{"formula": "LaNi₉Zn₂", "sg": "P4/mbm", "xc": "ML-DFT (r2SCAN)", "percentage of solar radiation absorbed by an opaque slab [%]": 34.8}
{"formula": "BaZnGe", "sg": "Pmmm", "xc": "ML-DFT (r2SCAN)", "percentage of solar radiation absorbed by an opaque slab [%]": 57.3}
{"formula": "Hf₃NiIr₂Ga₂Al", "sg": "Amm2", "xc": "ML-DFT (r2SCAN)", "percentage of solar radiation absorbed by an opaque slab [%]": 46.3}
{"formula": "Ba₃Mg₂Cu₂AgSn₂", "sg": "P2₁/m", "xc": "ML-DFT (r2SCAN)", "percentage of solar radiation absorbed by an opaque slab [%]": 47.8}
{"formula": "Tl2ScSb", "sg": "I-42d", "xc": "ML-r2SCAN+rVV10", "percentage of solar radiation absorbed by an opaque slab [%]": 38.8}
{"formula": "ZrTiRh₂", "sg": "Cmcm", "xc": "ML-DFT (r2SCAN)", "percentage of solar radiation absorbed by an opaque slab [%]": 43.8}
{"formula": "TaNb₉", "sg": "P4/mmm", "xc": "ML-DFT (r2SCAN)", "percentage of solar radiation absorbed by an opaque slab [%]": 31.1}
{"formula": "Th4SbSiTe2", "sg": "P4/mmm", "xc": "ML-r2SCAN+rVV10", "percentage of solar radiation absorbed by an opaque slab [%]": 57.0}
{"formula": "Y₃Pt₇B₂", "sg": "R3̄m", "xc": "ML-DFT (r2SCAN)", "percentage of solar radiation absorbed by an opaque slab [%]": 40.6}
{"formula": "P₂Rh₃In₂", "sg": "P3m1", "xc": "ML-DFT (r2SCAN)", "percentage of solar radiation absorbed by an opaque slab [%]": 46.3}
{"formula": "La₂AuIn₃", "sg": "Fmmm", "xc": "ML-DFT (r2SCAN)", "percentage of solar radiation absorbed by an opaque slab [%]": 46.1}
{"formula": "LaPd₄Zr₃", "sg": "R3̄m", "xc": "ML-DFT (r2SCAN)", "percentage of solar radiation absorbed by an opaque slab [%]": 40.9}
{"formula": "Na₆Nb₆C₅N₅", "sg": "P3m1", "xc": "ML-DFT (r2SCAN)", "percentage of solar radiation absorbed by an opaque slab [%]": 63.8}
{"formula": "Sc₂Au₃Zn₅", "sg": "P4̄m2", "xc": "ML-DFT (r2SCAN)", "percentage of solar radiation absorbed by an opaque slab [%]": 33.9}
{"formula": "DyMgSn", "sg": "P6₃mc", "xc": "ML-DFT (r2SCAN)", "percentage of solar radiation absorbed by an opaque slab [%]": 49.7}
{"formula": "ZrRh3Ga2", "sg": "P-3m1", "xc": "ML-DFT (r2SCAN)", "percentage of solar radiation absorbed by an opaque slab [%]": 50.8}
{"formula": "NbCu₂Ir", "sg": "P4/mmm", "xc": "ML-DFT (r2SCAN)", "percentage of solar radiation absorbed by an opaque slab [%]": 38.5}
{"formula": "Pt₇LaSb₂As₂", "sg": "I4/mmm", "xc": "ML-DFT (r2SCAN)", "percentage of solar radiation absorbed by an opaque slab [%]": 38.8}
{"formula": "Ti₂Al₂Ag", "sg": "P4/mbm", "xc": "ML-DFT (r2SCAN)", "percentage of solar radiation absorbed by an opaque slab [%]": 45.4}
{"formula": "LaAg₆Zn₅", "sg": "Immm", "xc": "ML-DFT (r2SCAN)", "percentage of solar radiation absorbed by an opaque slab [%]": 26.0}
{"formula": "La₄W₃Ga", "sg": "Pmmm", "xc": "ML-DFT (r2SCAN)", "percentage of solar radiation absorbed by an opaque slab [%]": 38.4}
{"formula": "YbCo₃Ni₅Sn₂As₁₂", "sg": "P6̄2m", "xc": "ML-DFT (r2SCAN)", "percentage of solar radiation absorbed by an opaque slab [%]": 44.6}
{"formula": "Al₁₁V₂₄As₂Rh₁₅S₁₆", "sg": "P3̄m1", "xc": "ML-DFT (r2SCAN)", "percentage of solar radiation absorbed by an opaque slab [%]": 45.9}
{"formula": "ScTi3Nb3Si6", "sg": "P4/mmm", "xc": "ML-DFT (r2SCAN)", "percentage of solar radiation absorbed by an opaque slab [%]": 44.6}